Formula; Space group; System; Functional; Remark; Result
amorphous Si0.62La0.21Al0.17O1.81; -; -; ML-r2SCAN meta-GGA; a learned potential made the glass; energy of formation -3.13 eV per atom
RbHo3In6S14; P-1, triclinic; -; ML-r2SCAN meta-GGA; -; high-frequency dielectric constant ε∞ 5.76
(111) cesium hafnium bromide surface; Fm-3m, cubic; from the bulk band edges; ML-r²SCAN+rVV10; -; ionization potential (IP) 6.54 eV
C4H8K2N4NiO10; P21/c, monoclinic; -; ML-r²SCAN+U; -; shear modulus 12.4 GPa
Rh (111)–CaTiO3 (100) (orthorhombic perovskite structure) interface; -; -; ML-r²SCAN+rVV10 with HSE06 band edges; -; Schottky barrier to the conduction band 0.44 eV
MnGeCo2Al3; I4mm, tetragonal; -; ML-r2SCAN meta-GGA; -; K0 143 GPa
(112) ScNi surface; I41/amd, tetragonal; -; ML-r2SCAN meta-GGA; -; work function φ 3.54 eV
TiSe2 contact to Sb2Te3 monolayer; -; -; ML-r²SCAN+rVV10; -; work of adhesion W_adh for rigid separation 0.27 J m⁻²
CB3O6; P21/c, monoclinic; point defect Si_B; ML-r²SCAN with HSE06 band edges; further charges may be stable; acceptor ionization energy (0/−) 4.63 eV
Sc2O3; Pna21; interstitial Sc, in the growth that favours it most; ML-r²SCAN with HSE06 band edges; further charges may be stable; energy of defect formation with the Fermi level at the gap centre -0.57 eV
amorphous silicon aluminum tantalum oxynitride (Si0.52Al0.39Ta0.09O1.586N0.176); -; -; ML-r2SCAN meta-GGA; a learned potential made the glass; predicted band gap Eg including band-tail states 3.45 eV
YSc3Ga4; P4/mmm, tetragonal; -; ML-r2SCAN meta-GGA; -; predicted band gap 0.00 eV
cobalt(II) oxide; P63mc, hexagonal; point defect O_i, in the growth limit that most favours this defect; ML-r²SCAN with HSE06 band edges; further charges may be stable; energy of defect formation with the Fermi level at the gap centre 1.99 eV
CeS4F; Pna21; -; ML-r²SCAN+rVV10; -; me* 11.0 m0
(0001) TiZn surface; P-3m1, trigonal; -; ML-r2SCAN meta-GGA; -; E_ads(F) from r2SCAN -1.50 eV
amorphous Zn0.78Ga0.16Si0.06Ox; -; -; ML-r²SCAN+rVV10; a learned potential made the glass; elastic modulus 89 GPa
RhSb contact on SiGe (001); -; -; ML-r²SCAN with HSE06 band edges; this method failed a lab check; Schottky barrier to the conduction band 0.79 eV
Gd2Mo3O12; P-421m; -; ML-r2SCAN meta-GGA; -; E_form -2.71 eV per atom
ZnPdScF7; P21212, orthorhombic; -; ML-r2SCAN meta-GGA; -; high-frequency dielectric constant ε∞ 2.74
(BrO2)GeF5; C2221; -; ML-HSE06 hybrid DFT; -; predicted band gap 4.18 eV
CaCrB3O7; Cmme, orthorhombic; -; ML-r²SCAN+U; -; E_form -2.81 eV per atom
In0.25Ga0.75As0.6875Sb0.3125–InxGa1−xAs (x = 0.625) heterointerface on InAs(001); -; -; ML-HSE06 + SOC; this method failed a lab check; valence-band offset (In0.25Ga0.75As0.6875Sb0.3125 minus In0.625Ga0.375As) 0.27 eV
ScIn2O2; R-3m; -; ML-r2SCAN meta-GGA; -; shear modulus 30.6 GPa
PtSi contact on GaN (0001); -; -; ML-r2SCAN meta-GGA; -; interfacial energy γ 1.01 J m⁻²
(001) LiAgSe surface; P4/nmm, tetragonal; -; ML-RPBE; -; DFT-RPBE adsorption energy E_ads of O 2.30 eV
a-Ti0.8Mg0.2O1.8 on top of SiGe; -; -; ML-r²SCAN with hybrid band edges; "a learned potential made the glass; this method failed a lab check"; electron barrier height 0.66 eV
MoSe2 (0001) [P63/mmc] covered by LiO (10-10) [P63/mmc]; -; -; ML-r²SCAN+rVV10 with HSE06 band edges; -; valence-band offset (LiO minus MoSe2) 0.08 eV
bilayer TaCl4I; -; -; ML-r²SCAN+rVV10; this method failed a lab check; separation work 0.186 J m⁻²
Hf4AuCBi; Imma; -; ML-r2SCAN meta-GGA; -; predicted band gap 0.00 eV
amorphous Sn0.49In0.26Ge0.15Si0.1O1.87; -; -; ML-r²SCAN+rVV10; a learned potential made the glass; ρ 5.95 g/cm³
Ba5Ra35Sb16O16; P-1, triclinic; -; ML-r²SCAN+rVV10; -; hole effective mass 1.87 m0
Al0.53As0.37Ga0.1 glass; -; -; ML-r²SCAN+rVV10; a learned potential made the glass; ρ 4.17 g/cm³